Neural-network predictions for materials that may not exist.

At the ML-r2SCAN, against HSE06's band edges level, Rh at the Ga position in orthorhombic gallium orthotantalate (space group Pnc2, orthorhombic) shows a defect's deepest level, from the nearer band edge of 1.99 eV. According to ML-r2SCAN+rVV10, against HSE06's band edges, interstitial S in trigonal RbKThCl6 (space group P-31c, trigonal) has a defect's deepest level, from the nearer band edge of 2.26 eV. According to ML-r2SCAN, against HSE06's band edges, Nd at the Zr position in orthorhombic ZrSnO4 (space group Cmmm, orthorhombic) (remark: 4f levels left out) has a defect's deepest level, from the nearer band edge of 0.72 eV. According to ML-r2SCAN+rVV10, against HSE06's band edges, interstitial H in orthorhombic Na3SbO (space group Cmc21, orthorhombic) has a defect's deepest level, from the nearer band edge of 0.53 eV. At the ML-r2SCAN, against HSE06's band edges level, interstitial Cu in tetragonal Li2BaSe2 (space group I4/mmm, tetragonal) shows a defect's deepest level, from the nearer band edge of 0.56 eV. According to ML-r2SCAN+rVV10, against HSE06's band edges, Ir at the Al position in tetragonal Al2BiP (space group I-42d, tetragonal) has a defect's deepest level, from the nearer band edge of 0.63 eV. At the ML-r2SCAN, against HSE06's band edges level, Ni at the Cu position in rhombohedral Cu3TaSeS3 (space group R3m, rhombohedral) shows a defect's deepest level, from the nearer band edge of 0.96 eV. At the ML-r2SCAN, against HSE06's band edges level, P at the S position in orthorhombic Sr4Se3S (space group P21212, orthorhombic) shows a defect's deepest level, from the nearer band edge of 1.22 eV. According to ML-r2SCAN, against HSE06's band edges, Au on Ti's site in CaTiO3 (space group Pnma) has a defect's deepest level, from the nearer band edge of 1.73 eV. At the ML-r2SCAN, against HSE06's band edges level, Ba on Si's site in GeSiS4 (space group I-4) shows a defect's deepest level, from the nearer band edge of 1.65 eV. According to ML-r2SCAN+rVV10, against HSE06's band edges, interstitial N in InSe (space group P63/mmc) has a defect's deepest level, from the nearer band edge of 0.434 eV. At the ML-r2SCAN, against HSE06's band edges level, interstitial F in cubic K8TiAs4 (space group Fd-3m, cubic) shows a defect's deepest level, from the nearer band edge of 0.464 eV. At the ML-r2SCAN, against HSE06's band edges level, interstitial Zn in monoclinic lutetium orthoniobate (space group C2/c, monoclinic) shows a defect's deepest level, from the nearer band edge of 1.29 eV. At the ML-r2SCAN+rVV10, against HSE06's band edges level, Ga on Al's site in AgAlS2 (space group I-42d) shows a defect's deepest level, from the nearer band edge of 0.480 eV. At the ML-r2SCAN+rVV10, against HSE06's band edges level, K at the Ba position in tetragonal Ba4In2Te2Se5 (space group P4/mbm, tetragonal) shows a defect's deepest level, from the nearer band edge of 0.436 eV. At the ML-r2SCAN, against HSE06's band edges level, In at the Cd position in orthorhombic CdBe2Se3 (space group Fdd2, orthorhombic) shows a defect's deepest level, from the nearer band edge of 0.84 eV. At the ML-r2SCAN, against HSE06's band edges level, Si at the Zn position in tetragonal BeZn3Te4 (space group I-42m, tetragonal) shows a defect's deepest level, from the nearer band edge of 1.07 eV. At the ML-r2SCAN, against HSE06's band edges level, Be at the Al position in monoclinic AgHg2AlS4 (space group P21/c, monoclinic) shows a defect's deepest level, from the nearer band edge of 0.408 eV. At the ML-r2SCAN+rVV10, against HSE06's band edges level, a S monovacancy in cubic Gd2BeS4 (space group Fd-3m, cubic) shows a defect's deepest level, from the nearer band edge of 0.460 eV. At the ML-r2SCAN, against HSE06's band edges level, interstitial B in Zr2ON2 (space group C2/m) shows a defect's deepest level, from the nearer band edge of 0.58 eV. According to ML-r2SCAN, against HSE06's band edges, Ni at the Cu position in monoclinic CuBe2AlS4 (space group Pc, monoclinic) has a defect's deepest level, from the nearer band edge of 1.39 eV. At the ML-r2SCAN+rVV10, against HSE06's band edges level, Bi on Te's site in MgCd3Te4 (space group P-43m) shows a defect's deepest level, from the nearer band edge of 0.88 eV. At the ML-r2SCAN, against HSE06's band edges level, interstitial F in trigonal CaSnTe2 (space group P-3m1, trigonal) shows a defect's deepest level, from the nearer band edge of 0.215 eV. According to ML-r2SCAN, against HSE06's band edges, interstitial C in NaLi15O8 (space group F-43m) has a defect's deepest level, from the nearer band edge of 2.52 eV. According to ML-r2SCAN+rVV10, against HSE06's band edges, interstitial Mg in monoclinic tetraarsenic pentasulfide (space group P21/m, monoclinic) has a defect's deepest level, from the nearer band edge of 0.98 eV. According to ML-r2SCAN, against HSE06's band edges, Tl at the Cd position in tetragonal CuCd2GaTe4 (space group I-42m, tetragonal) has a defect's deepest level, from the nearer band edge of 0.413 eV. At the ML-r2SCAN, against HSE06's band edges level, interstitial Co in triclinic In7AlO12 (space group P-1, triclinic) shows a defect's deepest level, from the nearer band edge of 1.25 eV. At the ML-r2SCAN+rVV10, against HSE06's band edges level, Fe at the Ag position in tetragonal AgCdZnAlS4 (space group I-4, tetragonal) shows a defect's deepest level, from the nearer band edge of 0.81 eV. According to ML-r2SCAN, against HSE06's band edges, Co at the Ga position in triclinic Mg3Zn13GaAg2Te3S16 (space group P-1, triclinic) has a defect's deepest level, from the nearer band edge of 0.54 eV. At the ML-r2SCAN, against HSE06's band edges level, interstitial H in cubic Sc2Si2S7 (space group Fd-3m, cubic) shows a defect's deepest level, from the nearer band edge of 0.349 eV. According to ML-r2SCAN, against HSE06's band edges, Ba at the Cs position in tetragonal CsNa2TcO4 (space group I-42m, tetragonal) has a defect's deepest level, from the nearer band edge of 0.83 eV. According to ML-r2SCAN+rVV10, against HSE06's band edges, Li at the Mg position in monoclinic Mg3Se2S (space group Cc, monoclinic) has a defect's deepest level, from the nearer band edge of 1.22 eV.